{"compound": "tetragonal BaCu2O2 (001)/cubic BaS (100)", "method": "ML-r2SCAN+rVV10", "remark": "this method failed a lab check", "interface separation energy [J/m²]": 1.1}
{"compound": "melt-quenched amorphous germanium zinc tungsten gallium oxide (Ge0.35Zn0.26W0.2Ga0.19O1.845)", "method": "ML-r2SCAN", "remark": "a learned potential made the glass", "static relative permittivity εr": 9}
{"compound": "PdGe on AlAs(110)", "method": "ML-r2SCAN", "interfacial energy γ [J/m²]": 0.9}
{"compound": "Mo2BaAs2(001)", "space_group": "#139", "method": "ML-r2SCAN", "surface energy [J/m²]": 0.7}
{"compound": "Hg2CdTl2MnCl10", "space_group": "#15", "method": "ML-HSE06", "predicted Eg [eV]": 3.2}
{"compound": "BiCa2BaAs", "space_group": "#99", "method": "ML-r2SCAN+rVV10", "formation energy [eV atom⁻¹]": -1.2}
{"compound": "Li3Mg2Ni2RuO8", "space_group": "Cmm2", "method": "ML-r2SCAN+U", "predicted Eg [eV]": 0.6}
{"compound": "Na3Sr6TePb12S19(001)", "space_group": "#87", "method": "ML-r2SCAN+rVV10", "surface energy [J/m²]": 0.4}
{"compound": "Y0.9La0.1O1.29N0.14 on top of GaN", "method": "ML-r2SCAN with hybrid band edges", "remark": "a learned potential made the glass; this method failed a lab check", "CBM of Y0.9La0.1O1.29N0.14 relative to GaN [eV]": 1.3}
{"compound": "LuSi on AlAs(001)", "method": "ML-r2SCAN", "interfacial energy γ [J/m²]": 0.1}
{"compound": "Cu4Ca2GeSi3", "space_group": "#115", "method": "ML-r2SCAN, from the Fermi surface", "directionally averaged Drude plasma energy [eV]": 5.9}
{"compound": "CuCo3Ba2Ge4", "space_group": "#115", "method": "ML-HSE06", "predicted Eg [eV]": 0.0}